Predictions of a model fitted to DFT

We ran ML-r2SCAN+rVV10 on LaIrC2 in P41 and found that its predicted band gap is 0.00 eV. We ran ML-DFT (r2SCAN) on MnZn2 in I4_1/amd, No. 141 and found that its predicted band gap is 0.00 eV.